Estimated by a model fitted to DFT

* monoclinic HfO2 (P21/c), Be on Hf's site next to In on Hf's site: ML-HSE06 (remark: shallow levels aren't counted) transition level above valence band (0/-1) 1 eV
* GaAs, Zr_Ga-Cuᵢ: surrogate HSE06 (remark: shallow levels aren't counted) transition level above valence band (+2/0) 0.94 eV
* 2H-MoS2 (P63/mmc), N on S's site next to interstitial vanadium (V, which isn't a vacancy): ML-estimated HSE06 (remark: shallow levels aren't counted) transition level above valence band (+1/0) 1.28 eV
* α-quartz SiO₂, Ba_Si-Fᵢ: surrogate HSE06 (remark: shallow levels aren't counted) transition level above valence band (0/-1) 2.4 eV
* monoclinic Ga₂O₃, Cuᵢ-Cuᵢ: ML-HSE06 (remark: shallow levels aren't counted) transition level above valence band (+3/+2) 1.54 eV
* h-BN, Ca_B-V_B: ML-predicted HSE06 (remark: shallow levels aren't counted) transition level above valence band (0/-1) 2.33 eV
* ZnTe, P_Te-Zr_Zn: surrogate HSE06 (remark: shallow levels aren't counted) transition level above valence band (+1/-1) 1.62 eV
* 4H-SiC (P6₃mc, #186), Te_C-Fᵢ: estimated HSE06 (remark: shallow levels aren't counted) transition level above valence band (+3/+1) 0.02 eV
* cubic diamond (C), Te_C-Hᵢ: ML-HSE06 (remark: shallow levels aren't counted) transition level above valence band (+1/0) 4.4 eV
* Si, Be_Si-Oᵢ: ML-predicted HSE06 (remark: shallow levels aren't counted) transition level above valence band (0/-1) 0.19 eV
* bixbyite In₂O₃ (Ia3̄, #206), C_O-Cuᵢ: ML-estimated HSE06 (remark: shallow levels aren't counted) transition level above valence band (+1/0) 2.45 eV
* cubic Y₂O₃ (Ia3̄, #206), Ca_Y-Naᵢ: ML-predicted HSE06 (remark: shallow levels aren't counted) transition level above valence band (+1/0) 0.37 eV
* AlAs, N_As-V_Al: ML-estimated HSE06 (remark: shallow levels aren't counted) transition level above valence band (-1/-2) 1 eV
* α-quartz GeO2 (P3121), As on O's site next to Sn on Ge's site: surrogate HSE06 (remark: shallow levels aren't counted) transition level above valence band (+3/+2) 1.2 eV
* GaN, Mo_Ga-Si_Ga: surrogate HSE06 (remark: shallow levels aren't counted) transition level above valence band (+1/0) 3.16 eV
* sinoite (Si₂N₂O), O_N-Crᵢ: ML-HSE06 (remark: shallow levels aren't counted) transition level above valence band (0/-1) 4.23 eV